crystal & symmetry & case & functional & remark & result \\
\hline
SrAu$_{2}$Se$_{4}$O$_{16}$ & C2/m & - & ML-r²SCAN + SOC & - & valence-band spin-splitting strength α$_{v}$ 0.0000 eV Å \\
FeHfAs & Pnma & (101) face & ML-DFT (r2SCAN) & - & directionally averaged tensile surface stress 1.32 N/m \\
BiLaBa$_{6}$As$_{3}$P & P2$_{1}$ & - & ML-r²SCAN + SOC & - & valence-band spin splitting 1.13 meV \\
CdAg$_{2}$SiTe$_{2}$Se$_{2}$ & C2 & - & ML-r²SCAN and r²SCAN+rVV10 & - & max. polar LO freq. 411 cm⁻¹ \\
InCuEr & I4/mmm & - & ML-DFT (r2SCAN) & - & ⟨ε$_{2}$^inter⟩ (800–2500 nm) 30.2 \\
Ti$_{16}$Sc$_{21}$Si$_{3}$Ge$_{28}$ & P4/mmm & - & ML-DFT (r2SCAN) & - & ΔH$_{f}$ (incl. SOC) -0.84 eV atom⁻¹ \\
ordered W$_{0.6}$Mo$_{0.4}$O$_{3}$ & R3c & - & ML-r²SCAN+U and PBEsol+U & - & largest energy harvesting figure of merit e$_{31}$,f²/ε 3.02 GPa \\
In$_{5}$HfPt$_{4}$ & P4/mmm & - & ML-DFT (r2SCAN) & - & solar absorptance α$_{s}$ (opaque) 35.8 % \\
amorphous Si74Fe17Mg9 oxynitride with 36% N & - & - & ML-r²SCAN+rVV10 & a learned potential made the glass & average cation coordination number 4.17 \\
W$_{3}$Ni$_{2}$Cs$_{2}$O$_{12}$ & C2/c & neutral O monovacancy & ML-DFT (r2SCAN) & - & net magnetic moment of the vacancy supercell relative to the pristine supercell -0.004 μB \\
AgFeS$_{2}$O$_{8}$ & C2/m & temp. 300 K & ML-r²SCAN+U & - & thermal-conductivity-weighted median phonon group velocity 2.07 km s⁻¹ \\
ThAgRbS$_{3}$ & Cmcm & temp. 300 K & ML-r²SCAN+rVV10 & - & lattice thermal conductivity at a crystallite size of 100 nm 1.44 W m⁻¹ K⁻¹ \\